All results below come from a machine-learned surrogate that estimates what the named method would give; none is a calculation or measurement. Some random noise has been added.

The neutral complex binding energy that estimated HSE06 assigns to SiC (P63mc) containing As occupying one C site and one F atom in an interstitial position as nearest neighbours is 2.5 eV.
This section concerns substitutional Li on the La site as a nearest neighbour of the B-on-Al substitution in LaAlO3 (remark: all defects neutral), whose pairwise binding energy in estimated HSE06 is about 1.3 eV.
Property: binding energy (cost of moving the two defects far apart, all species neutral); system: the nearest-neighbour configuration of Nb at a site normally held by Ti and the As_O substitutional defect in TiO2 (I41/amd); estimated HSE06 value: 1.6 eV.
The estimated HSE06 result for the defect-pair binding energy (all species neutral, positive for attraction) of the nearest-neighbour configuration of substitutional Ta on the Cu site and a single F interstitial in Cu2O (Pn-3m) is 3.2 eV.
With exchange and correlation described by estimated HSE06, the defect-defect binding energy for Si occupying one O site with N on the O sublattice as its nearest neighbour in monoclinic HfO2 (remark: all defects neutral) is 1.14 eV.
The table lists the estimated HSE06 pair stabilization energy (energy saved by combining two neutral defects into a neutral complex) for one H atom in an interstitial position paired with an interstitial Ti atom at nearest-neighbour distance in Si2N2O as 2.3 eV.
For the association energy (energy released on pairing, with all species neutral) for bixbyite In2O3 containing one Mn atom in an interstitial position and La occupying one In site as nearest neighbours, the estimated HSE06 value is -0.1 eV.
We consider the first-neighbour pair formed by Cl occupying one O site and interstitial Nb in hexagonal La2O3, for which the estimated HSE06 defect binding energy (pair and separate parts all uncharged, positive means bound) is -0.8 eV.
Based on estimated HSE06, the pair binding energy (neutral charge states, negative if unbound) for an interstitial O atom in the first coordination shell of P occupying one Te site in zinc-blende ZnTe is estimated at about 1.3 eV.
System: the first-neighbour pair formed by a single P atom replacing O and a single Li interstitial in polar orthorhombic HfO2 (remark: all defects neutral); functional: estimated HSE06; defect-pair binding energy: about 3.0 eV.
Result for a pair of adjacent defects in 4H-SiC comprising one Ta atom in place of a host Si atom and the H_C substitutional defect, estimated HSE06 level, association energy (energy released on pairing, with all species neutral): 3.2 eV.
The predicted complex binding energy (sum of the two neutral formation energies minus that of the neutral pair) for In0.5Ga0.5As, with In and Ga in alternate (001) planes (the real alloy is mostly random) with a single S atom replacing As sitting right next to Cr on the In sublattice, using estimated HSE06, is 0.5 eV.
The estimated HSE06 data give the neutral complex binding energy for Cl substituting for S paired with the Te-on-S substitution at nearest-neighbour distance in monolayer WS2 as 0.2 eV.
The estimated HSE06 functional places the pair binding energy (energy of the isolated neutral defects minus that of the neutral pair) for the Fe_i defect directly beside a single Mn atom replacing La in La2O3 at about 2.49 eV.
Applied to As on the W sublattice as a nearest neighbour of the Sb-on-S substitution in WS2 (P63/mmc) (remark: all defects neutral), estimated HSE06 gives the defect-defect binding energy as about 0.5 eV.
Applied to a defect pair in hafnon, HfSiO4 with Na on the Si sublattice next to the Mo_i defect, estimated HSE06 gives the pair stabilization energy (energy saved by combining two neutral defects into a neutral complex) as about 9.1 eV.
Within the estimated HSE06 approximation, the pair binding energy (energy of the isolated neutral defects minus that of the neutral pair) for a pair of adjacent defects in Si2N2O comprising an empty N lattice site and La substituting for Si takes the value 3.4 eV.
